BeGaGe2Si2Sr2 (space group Pnma)
functional: ML-r2SCAN meta-GGA
remark: without LO-TO splitting
top optical phonon: 510 cm⁻¹

RhSbSr4 (space group C2/c), (10-1)-oriented surface
functional: ML-r2SCAN meta-GGA
surface energy: 0.45 J/m²

Nb2S9Se3Sr4Y2 (space group Pmmn)
functional: ML-r2SCAN meta-GGA
remark: without LO-TO splitting
top optical phonon: 422 cm⁻¹

I41md NbAs(001) on Fm-3m SrO(100)
functional: ML-r²SCAN+rVV10 with HSE06 band edges
remark: this method failed a lab check
electron barrier: 0.70 eV

FPSrZn (space group P4/nmm), Li_Zn
functional: ML-HSE06 hybrid DFT
remark: further charges may be stable
transition level above valence band (0/-1): 0.03 eV

amorphous Al76Ba24 oxide
functional: ML-r²SCAN with HSE06's shift
remark: a learned potential made the glass; this method failed a lab check
predicted Tauc gap: 5.50 eV

bilayer AuAgCl4
functional: ML-r²SCAN+rVV10
remark: this method failed a lab check
work of separation: 0.233 J/m²

Co2MnIn (space group Cmcm), (110) surface
functional: ML-r2SCAN meta-GGA
work function: 4.28 eV

hafnium(0001)/tantalum(V) nitride (011) stack
functional: ML-r²SCAN+rVV10 with HSE06 band edges
electron barrier: 0.13 eV

Rb2Mg3S4 (space group Ibam), at 300 K
functional: ML-r²SCAN+rVV10
isotopically pure lattice thermal conductivity: 1.54 W/(m K)

Hf4Zr5 (space group I4/mmm), (001)-oriented surface
functional: ML-r2SCAN meta-GGA
surface energy: 1.60 J/m²

HgNb2O6 (space group P42/mnm), (100)-oriented surface
functional: ML-r²SCAN+rVV10
ionization potential: 7.68 eV

PbPdTi (space group F-43m)
functional: ML-r2SCAN meta-GGA
energy of formation: -0.39 eV per atom

SnTaS4 (space group C2/m), (311) surface
functional: an ML model of the study of adsorption in HSE06 (starting from r²SCAN's structures)
adsorption energy of CH3 by HSE06: 0.59 eV

germanium/InxAl1−xP (x = 0.5625) on GaAs(110)
functional: ML-HSE06 + spin-orbit coupling
remark: this method failed a lab check
hole barrier from the first layer into the second: 1.24 eV

ordered Sb2Te0.75S2.25 (space group P-1)
functional: ML-HSE06+D3
static permittivity: 90